{"formula": "Nb2Ba3Li6O11", "sg": "Pmma, no. 51", "case": "absolute temperature 300 K", "xc": "ML-r2SCAN meta-GGA", "percent of heat-carrying phonon scattering due to four-phonon processes": 9.4}
{"formula": "NbAlCa2O6", "sg": "I4/m, no. 87", "case": "absolute temperature 300 K", "xc": "ML-r2SCAN meta-GGA", "percent of heat-carrying phonon scattering due to four-phonon processes": 14.3}
{"formula": "CuAs3SeS2", "sg": "Pnma", "case": "at 300 K", "xc": "ML-r2SCAN meta-GGA", "percent of heat-carrying phonon scattering due to four-phonon processes": 12.8}
{"formula": "TiAsNb3O12", "sg": "R3c, no. 161", "case": "absolute temperature 300 K", "xc": "ML-r2SCAN meta-GGA", "percent of heat-carrying phonon scattering due to four-phonon processes": 21.6}
{"formula": "BiSbTe2Se", "sg": "R3m, no. 160", "case": "absolute temperature 300 K", "xc": "ML-r2SCAN+rVV10", "percent of heat-carrying phonon scattering due to four-phonon processes": 8.7}
{"formula": "Cs2CuHgCl6", "sg": "I4cm", "case": "at 300 K", "xc": "ML-r2SCAN+U+rVV10", "percent of heat-carrying phonon scattering due to four-phonon processes": 19.9}
{"formula": "Na4PuMo4O16", "sg": "I41/a", "case": "at 300 K", "xc": "ML-r2SCAN+U", "percent of heat-carrying phonon scattering due to four-phonon processes": 14.3}
{"formula": "ordered Mg0.5Zn0.5S", "sg": "I4_1/amd, no. 141", "case": "absolute temperature 300 K", "xc": "ML-r2SCAN meta-GGA", "percent of heat-carrying phonon scattering due to four-phonon processes": 16.7}
{"formula": "ThAgKSe3", "sg": "Cmcm, no. 63", "case": "absolute temperature 300 K", "xc": "ML-r2SCAN+rVV10", "percent of heat-carrying phonon scattering due to four-phonon processes": 15.8}
{"formula": "Y2ZrS5", "sg": "Pnma", "case": "at 300 K", "xc": "ML-r2SCAN meta-GGA", "percent of heat-carrying phonon scattering due to four-phonon processes": 3.30}
{"formula": "Mg2In2O4S", "sg": "P-3m1", "case": "at 300 K", "xc": "ML-r2SCAN+rVV10", "percent of heat-carrying phonon scattering due to four-phonon processes": 6.9}
{"formula": "Ba2AlTaO6", "sg": "P63/mmc", "case": "at 300 K", "xc": "ML-r2SCAN+U", "percent of heat-carrying phonon scattering due to four-phonon processes": 4.89}
{"formula": "Cd2OSe", "sg": "I-42d", "case": "at 300 K", "xc": "ML-r2SCAN meta-GGA", "percent of heat-carrying phonon scattering due to four-phonon processes": 20.1}
{"formula": "Ca2ZrTiGe2O10", "sg": "P-1", "case": "at 300 K", "xc": "ML-r2SCAN meta-GGA", "percent of heat-carrying phonon scattering due to four-phonon processes": 12.2}
{"formula": "TiMg6Sr6GeN10", "sg": "P2/c, no. 13", "case": "absolute temperature 300 K", "xc": "ML-r2SCAN meta-GGA", "percent of heat-carrying phonon scattering due to four-phonon processes": 7.5}
{"formula": "GaSrSe2", "sg": "Cm, no. 8", "case": "absolute temperature 300 K", "xc": "ML-r2SCAN+rVV10", "percent of heat-carrying phonon scattering due to four-phonon processes": 9.9}